Approximate values from a learned model for materials that may not exist (not calculations)

Formula	Symmetry	Theory	Reflectance (633 nm) [%]
Pd3Ca	Pm-3m, no. 221	ML-r2SCAN meta-GGA	49
BiPdRh	P4/nmm, no. 129	ML-r2SCAN meta-GGA	61
Rh2Cu4Zr3Mg3	C2/c, no. 15	ML-r2SCAN meta-GGA	55
Ba2Hf6Mg4Al9Ga2	P4/mmm	ML-r2SCAN meta-GGA	57
VAg2Ir	Ama2	ML-r2SCAN meta-GGA	62
MoNb2B6	P6/mmm, no. 191	ML-r2SCAN meta-GGA	71
Pt16In2ZnTiBa6	R3m, no. 160	ML-r2SCAN meta-GGA	54
La4AgIr3Sr2	P-4m2, no. 115	ML-r2SCAN meta-GGA	45
GeZn4Se8	R-3m	ML-r²SCAN+rVV10	28
Zn5CoSc3	Amm2, no. 38	ML-r2SCAN meta-GGA	57
OZr8W3	P3m1, no. 156	ML-r2SCAN meta-GGA	55
PtCuPd2Sb4	P321, no. 150	ML-r2SCAN meta-GGA	67